At the ML-r2SCAN level, cubic YRhPtAl [F-43m] shows a formation energy of -1.00 eV/atom. According to ML-r2SCAN, rhombohedral Pt2CuIn4 [R-3m] has a bare plasma frequency ωpl of 6.54 eV.